## Zr10Mn10Ge3P5 in Cmce
ML-r2SCAN results
real relative permittivity (n² − k²) at 633 nm: 1.8